Learned estimates of DFT results for possibly hypothetical materials (not first-principles results):

Q: What does ML-HSE06 + SOC give for the GaAs0.25Sb0.75/Cd0.8125Mg0.1875S interface on InP(001) (remark: this method failed a lab check)?
A: The valence-band offset (GaAs0.25Sb0.75 minus Cd0.8125Mg0.1875S) is 2.1 eV.

Task: estimate the ML-HSE06 + SOC result for the Al0.9375Ga0.0625As0.3125P0.6875/Al0.3125Ga0.6875As0.8125P0.1875 interface on GaAs(001) (remark: this method failed a lab check).
Answer: valence-band offset (Al0.9375Ga0.0625As0.3125P0.6875 minus Al0.3125Ga0.6875As0.8125P0.1875) -0.5 eV